Estimates, from a fitted model

For each compound: ML-estimated hardness [GPa]; ML-estimated bulk modulus [GPa]; ML-estimated shear modulus [GPa]
Ni2Sb2Zn is 4.91 104 41.0
Nb0.86Hf0.14 is 1.43 157 33.2
Dy0.3Y0.7MoB4 is 22.6 216 173
HfAu2 [Fd-3m] is 2.46 169 48.2
Cr0.04Mn0.96B [Pnma] is 19.0 227 154
Ti3Al0.18Ga0.82C2 is 5.8 170 126
Li7PS6 is 2.09 35.3 20.1
PdAlCu2 [Fm-3m] is 3.31 148 50